Surrogate-model predictions

Within surrogate r2SCAN+rVV10, the SrHCl(001) [P4/nmm]/SrTiO₃(100) [Pm-3m] interface is found to have a work of interfacial separation of 0.6 J m⁻².